Values estimated by a neural network for known or invented materials (not first-principles results)

Calculations on an amorphous SiO$_{2}$/HfO$_{2}$ stack with an oxide layer whose cations are 75% barium and 25% zirconium with ML-DFT (r2SCAN) (remark: a learned potential made the glass; this method failed a lab check; the HfO2 is largely crystalline) yield a shift in threshold voltage of -1.134 V.